Approximate values from a learned model for real and hypothetical materials (not calculations)

SrAuIn (P-62m) was studied in ML-r2SCAN, quasi-harmonic to first order, where its direction-averaged linear expansion coefficient α$_{L}$(300 K) computed with the r2SCAN functional equals 18.2 ×10⁻⁶ K⁻¹.
Within ML-HSE06, Ba2LiCa2AgSn2F16 (P-1) is found to have an estimated band-gap energy of 4.25 eV.
The (100) surface of C$_{19}$H$_{18}$O$_{3}$ (P$\bar{1}$) (from the bulk band edges) was studied in ML-r²SCAN, where its ionization potential equals 5.28 eV.
Within ML-r2SCAN+rVV10, the (210) surface of CsPbI$_{3}$ (caesium lead triiodide) (P4/mbm) is found to have a surface energy γ of 0.23 J m⁻².
amorphous Ti44Si36Ni20 oxide was studied in ML-r2SCAN with HSE06's shift (remark: a learned potential made the glass; this method failed a lab check), where its estimated band gap energy by the Tauc method equals 4.30 eV.
Within ML-r2SCAN+rVV10, the (10$\bar{1}$1) surface of Li$_{2}$SiF$_{6}$ (lithium silicofluoride) (P321) is found to have a surface energy γ of 0.56 J m⁻².
Within ML-r2SCAN+rVV10, Os(0001) on Ta-terminated tungsten carbide-structured TaN(0001) (remark: this method failed a lab check) is found to have a work of interfacial separation per unit area of 6.56 J m⁻².
Within ML-r2SCAN with HSE06 band edges, a Zr$_{2}$Pd/c-BN(110) stack (remark: this method failed a lab check) is found to have an n-type Schottky barrier height of 3.20 eV.